Estimates for ideal, clean interfaces

Q: What does ML-r²SCAN+rVV10 give for Pnma PtGe(101) on F-43m GaP(110) (remark: this method failed a lab check: work of separation)?
A: The work of separation is 1.56 J m-2.

Task: estimate the ML-r²SCAN+rVV10 result for I4/mcm Cr5B3(001) on Pm-3m NbIr3(100).
Answer: work of separation 6.62 J m-2

Q: What does ML-r²SCAN+rVV10 give for BaSnO3(100)/InGaSb2(001) [zincblende (100)]?
A: The work of separation is 1.2 J m-2.

Q: What does ML-r²SCAN+rVV10 give for LaRu2(111)/MgB2(0001)?
A: The work of separation is 4.55 J m-2.

Task: estimate the ML-r²SCAN+rVV10 result for PbF2(111)/SrZn2P2(0001).
Answer: work of separation 0.93 J m-2

Task: estimate the ML-r²SCAN+rVV10 result for Ru2Si(100)/PtSi(101).
Answer: work of separation 4.12 J m-2

Task: estimate the ML-r²SCAN+rVV10 result for CoSn2(100)/VRh3(111).
Answer: work of separation 2.71 J m-2

Task: estimate the ML-r²SCAN+rVV10 result for Pd7Se2(001)/cubic ZnS(110) (remark: this method failed a lab check: work of separation).
Answer: work of separation 1.21 J m-2

Task: estimate the ML-r²SCAN+rVV10 result for P213 CoSi(110) on Pnnm PtGe2(101).
Answer: work of separation 2.31 J m-2

Q: What does ML-r²SCAN+rVV10 give for NiSb(0001)/ScAlCO(01-12) (remark: this method failed a lab check: work of separation)?
A: The work of separation is 2.01 J m-2.

Task: estimate the ML-r²SCAN+rVV10 result for NbIr3(110)/YF3(010) (remark: this method failed a lab check: work of separation).
Answer: work of separation 0.72 J m-2

Task: estimate the ML-r²SCAN+rVV10 result for Ta2Si(211)/ZrSi(010).
Answer: work of separation 3.42 J m-2

Q: What does ML-r²SCAN+rVV10 give for tetragonal MoO2(100)/TiRu(110)?
A: The work of separation is 3.08 J m-2.

Task: estimate the ML-r²SCAN+rVV10 result for P-3m1 MgI2(0001) on Pca21 HfO2(100).
Answer: work of separation 0.3 J m-2

Task: estimate the ML-r²SCAN+rVV10 result for Pm-3m TiIr3(110) on Fd-3m LaPt2(110).
Answer: work of separation 4.38 J m-2

Task: estimate the ML-r²SCAN+rVV10 result for Pd(100)/YCuO2(11-22) (remark: this method failed a lab check: work of separation).
Answer: work of separation 1.56 J m-2

Task: estimate the ML-r²SCAN+rVV10 result for Ti5Al2C3(0001)/Li2Te(111) (remark: this method failed a lab check: work of separation).
Answer: work of separation 1.17 J m-2

Task: estimate the ML-r²SCAN+rVV10 result for Mn2Au(110)/HoRh(110).
Answer: work of separation 2.6 J m-2

Task: estimate the ML-r²SCAN+rVV10 result for Mo2C(101)/CoGa(111).
Answer: work of separation 4.76 J m-2

Task: estimate the ML-r²SCAN+rVV10 result for ScSe(100)/WC(10-10).
Answer: work of separation 2.67 J m-2

Task: estimate the ML-r²SCAN+rVV10 result for BeS(100)/AlF3(01-12).
Answer: work of separation 1.46 J m-2

Q: What does ML-r²SCAN+rVV10 give for Nb4O5(201)/TlInS2(0001) (remark: this method failed a lab check: work of separation)?
A: The work of separation is 0.46 J m-2.

Task: estimate the ML-r²SCAN+rVV10 result for YPt2(111)/SrMg2Bi2(0001) (remark: this method failed a lab check: work of separation).
Answer: work of separation 1.78 J m-2

Task: estimate the ML-r²SCAN+rVV10 result for ZrIr3(111)/Pt(100).
Answer: work of separation 4.88 J m-2

Q: What does ML-r²SCAN+rVV10 give for the Pb(001)/MgWO4(010) (wolframite type) interface (remark: this method failed a lab check: a work of adhesion's change between two substrates)?
A: The work of separation is 0.34 J m-2.

Q: What does ML-r²SCAN+rVV10 give for the V(110)/MgTiO3(10−14) (ilmenite type) interface (remark: this method failed a lab check: a work of adhesion's change between two substrates)?
A: The work of separation is 2.21 J m-2.

Q: What does ML-r²SCAN+rVV10 give for CoAl(110) on VN(001) (rock salt structure) (remark: this method has passed no lab check, and failed one on pairs that react)?
A: The work of separation is 1.98 J m-2.

Task: estimate the ML-r²SCAN+rVV10 result for Cu3VS4(110)/La2Hf2O7(110).
Answer: work of separation 0.77 J m-2

Q: What does ML-r²SCAN+rVV10 give for Ti(10-11)/Sr3BiN(110) (remark: this method failed a lab check: work of separation)?
A: The work of separation is 1.2 J m-2.

Task: estimate the ML-r²SCAN+rVV10 result for the Cd(0001)/GeO2(110) (rutile structure) interface (remark: this method failed a lab check: a work of adhesion's change between two substrates).
Answer: work of separation 0.7 J m-2

Task: estimate the ML-r²SCAN+rVV10 result for Nb2GaC(0001)/MoN(11-20).
Answer: work of separation 4.38 J m-2

Task: estimate the ML-r²SCAN+rVV10 result for CaF2(111)/SrZnO2(001).
Answer: work of separation 1.38 J m-2